Task: estimate the ML-r2SCAN+rVV10 with HSE06 band edges result for Ni(001) on TiO2-ended SrTiO3(001) (cubic perovskite structure).
Answer: barrier height Φ_Bn 0.38 eV

Task: estimate the ML-r2SCAN+rVV10 with HSE06 band edges result for a Fe(110) coating on orthorhombic perovskite-type YAlO3(010).
Answer: barrier height Φ_Bn 3.74 eV

Task: estimate the ML-r2SCAN+rVV10 with HSE06 band edges result for a TiAl(101) coating on X1 oxyorthosilicate-type La2SiO5(100).
Answer: barrier height Φ_Bn 1.84 eV

Task: estimate the ML-r2SCAN+rVV10 with HSE06 band edges result for CuPd(110) on Li3PO4(110) (lithiophosphate structure).
Answer: barrier height Φ_Bn 4.96 eV

Q: What does ML-r2SCAN+rVV10 with HSE06 band edges give for a Pd(111) coating on bixbyite-type Sc2O3(110)?
A: The barrier height Φ_Bn is 2.98 eV.

Task: estimate the ML-r2SCAN+rVV10 with HSE06 band edges result for a Pd(111) coating on rock salt-type MgO(001).
Answer: barrier height Φ_Bn 4.13 eV

Q: What does ML-r2SCAN+rVV10 with HSE06 band edges give for a Fe(110) coating on orthorhombic perovskite-type SrHfO3(001)?
A: The barrier height Φ_Bn is 1.64 eV.

Q: What does ML-r2SCAN+rVV10 with HSE06 band edges give for a Pt3Sn(111) coating on rock salt-type KBr(001)?
A: The barrier height Φ_Bn is 3.01 eV.

Task: estimate the ML-r2SCAN+rVV10 with HSE06 band edges result for a TiN(001) coating on rutile-type SnO2(100).
Answer: barrier height Φ_Bn -0.66 eV

Task: estimate the ML-r2SCAN+rVV10 with HSE06 band edges result for an Al(001) coating on β-YF3-type YF3(111).
Answer: barrier height Φ_Bn 3.42 eV

Q: What does ML-r2SCAN+rVV10 with HSE06 band edges give for Al3Sc(111) on MgTiO3(10−14) (ilmenite structure)?
A: The barrier height Φ_Bn is 0.79 eV.

Task: estimate the ML-r2SCAN+rVV10 with HSE06 band edges result for a Re(0001) coating on matlockite-type LaOCl(001).
Answer: barrier height Φ_Bn 1.70 eV

Q: What does ML-r2SCAN+rVV10 with HSE06 band edges give for Na(110) on ThO2(111) (fluorite structure)?
A: The barrier height Φ_Bn is 1.27 eV.

Q: What does ML-r2SCAN+rVV10 with HSE06 band edges give for a CuAu(101) coating on SrO-terminated cubic perovskite-type SrTiO3(001)?
A: The barrier height Φ_Bn is 1.51 eV.

Q: What does ML-r2SCAN+rVV10 with HSE06 band edges give for a Pt(111) coating on TiO2(110) (brookite type)?
A: The barrier height Φ_Bn is 0.83 eV.

Task: estimate the ML-r2SCAN+rVV10 with HSE06 band edges result for an Ir(001) coating on Hf-terminated orthorhombic perovskite-type SrHfO3(101).
Answer: barrier height Φ_Bn 3.14 eV

Task: estimate the ML-r2SCAN+rVV10 with HSE06 band edges result for CuPd(110) on Sn-ended SrSnO3(010) (orthorhombic perovskite structure).
Answer: barrier height Φ_Bn 1.27 eV

Q: What does ML-r2SCAN+rVV10 with HSE06 band edges give for a Sn(100) coating on rhombohedral trifluoride-type AlF3(10−10)?
A: The barrier height Φ_Bn is 1.94 eV.

Q: What does ML-r2SCAN+rVV10 with HSE06 band edges give for a Re(0001) coating on La-terminated X1 oxyorthosilicate-type La2SiO5(010)?
A: The barrier height Φ_Bn is 2.30 eV.

Task: estimate the ML-r2SCAN+rVV10 with HSE06 band edges result for a La(111) coating on fluorite-type CeO2(111).
Answer: barrier height Φ_Bn 0.69 eV

Task: estimate the ML-r2SCAN+rVV10 with HSE06 band edges result for a K(110) coating on scheelite-type PbWO4(101).
Answer: barrier height Φ_Bn 0.59 eV

Task: estimate the ML-r2SCAN+rVV10 with HSE06 band edges result for a Cu(001) coating on orthorhombic perovskite-type CaTiO3(100).
Answer: barrier height Φ_Bn 0.18 eV

Task: estimate the ML-r2SCAN+rVV10 with HSE06 band edges result for a Mo(110) coating on spinel-type ZnGa2O4(001).
Answer: barrier height Φ_Bn 0.58 eV

Task: estimate the ML-r2SCAN+rVV10 with HSE06 band edges result for a Bi(0001) coating on Ti-terminated orthorhombic perovskite-type CaTiO3(010).
Answer: barrier height Φ_Bn 0.79 eV

Q: What does ML-r2SCAN+rVV10 with HSE06 band edges give for a Ce(001) coating on TiO2-terminated cubic perovskite-type SrTiO3(001)?
A: The barrier height Φ_Bn is -0.12 eV.

Q: What does ML-r2SCAN+rVV10 with HSE06 band edges give for an AgMg(110) coating on SiO2(111) (α-cristobalite type)?
A: The barrier height Φ_Bn is 3.45 eV.

Q: What does ML-r2SCAN+rVV10 with HSE06 band edges give for a Rh(111) coating on litharge-type SnO(001)?
A: The barrier height Φ_Bn is -0.06 eV.

Q: What does ML-r2SCAN+rVV10 with HSE06 band edges give for Ta(110) on LiYF4(112) (scheelite structure)?
A: The barrier height Φ_Bn is 3.61 eV.

Q: What does ML-r2SCAN+rVV10 with HSE06 band edges give for Sb(0001) on Li3PO4(110) (lithiophosphate structure)?
A: The barrier height Φ_Bn is 5.33 eV.

Q: What does ML-r2SCAN+rVV10 with HSE06 band edges give for Rh(111) on SnO2-ended BaSnO3(001) (cubic perovskite structure)?
A: The barrier height Φ_Bn is 0.33 eV.

Task: estimate the ML-r2SCAN+rVV10 with HSE06 band edges result for Na(110) on Sn-ended SrSnO3(010) (orthorhombic perovskite structure).
Answer: barrier height Φ_Bn -0.15 eV

Task: estimate the ML-r2SCAN+rVV10 with HSE06 band edges result for a Li(110) coating on orthorhombic perovskite-type LaScO3(100).
Answer: barrier height Φ_Bn 1.25 eV